Surrogate-model predictions

Q: What does ML-predicted r²SCAN+rVV10 give for rhombohedral TlBiS2(0001)/orthorhombic BaI2(101)?
A: The work of separation (WoS) is 0.25 J m⁻².

Task: estimate the ML-predicted r²SCAN+rVV10 result for cubic TbMg(110)/cubic LuRh2(100).
Answer: work of separation (WoS) 3.22 J m⁻²

Q: What does ML-predicted r²SCAN+rVV10 give for tetragonal NbPd3(001)/cubic CuI(110) (remark: this method failed a lab check: work of separation)?
A: The work of separation (WoS) is 1.6 J m⁻².

Task: estimate the ML-predicted r²SCAN+rVV10 result for orthorhombic CuSe2(010)/cubic Cu(111).
Answer: work of separation (WoS) 1.6 J m⁻²

Task: estimate the ML-predicted r²SCAN+rVV10 result for cubic MgPd(100)/orthorhombic PbBr2(100) (remark: this method failed a lab check: work of separation).
Answer: work of separation (WoS) 0.77 J m⁻²

Task: estimate the ML-predicted r²SCAN+rVV10 result for the interface between Pd(001) and TiAl-terminated Ti3AlC(111) (antiperovskite structure) (remark: this method has passed no lab check, and failed one on pairs that react).
Answer: interfacial cleavage energy 5.18 J m⁻²

Task: estimate the ML-predicted r²SCAN+rVV10 result for hexagonal Ru(10-11)/tetragonal CuMnAs(100).
Answer: work of separation (WoS) 3.9 J m⁻²

Q: What does ML-predicted r²SCAN+rVV10 give for orthorhombic PtSi(101)/hexagonal Zr(10-10)?
A: The work of separation (WoS) is 4.06 J m⁻².

Q: What does ML-predicted r²SCAN+rVV10 give for tetragonal BaTe3(001)/orthorhombic ZrO2(100)?
A: The work of separation (WoS) is 0.47 J m⁻².

Task: estimate the ML-predicted r²SCAN+rVV10 result for P3121 GeO2(10-11) on Fm-3m SrCl2(111).
Answer: work of separation (WoS) 0.75 J m⁻²

Task: estimate the ML-predicted r²SCAN+rVV10 result for orthorhombic LaLuO3(100)/orthorhombic LaScO3(100).
Answer: work of separation (WoS) 2.84 J m⁻²

Q: What does ML-predicted r²SCAN+rVV10 give for tetragonal Sr4P2O(001)/cubic SrS(100)?
A: The work of separation (WoS) is 0.51 J m⁻².

Task: estimate the ML-predicted r²SCAN+rVV10 result for orthorhombic YCuS2(100)/cubic ScAuSn(100).
Answer: work of separation (WoS) 0.95 J m⁻²

Task: estimate the ML-predicted r²SCAN+rVV10 result for cubic LaPb3(110)/tetragonal CuInS2(110) (remark: this method failed a lab check: work of separation).
Answer: work of separation (WoS) 1.21 J m⁻²

Task: estimate the ML-predicted r²SCAN+rVV10 result for orthorhombic W2C(111)/cubic TiTc(100).
Answer: work of separation (WoS) 6.03 J m⁻²

Task: estimate the ML-predicted r²SCAN+rVV10 result for rhombohedral Y2C(10-14)/cubic HfW2(100).
Answer: work of separation (WoS) 3.17 J m⁻²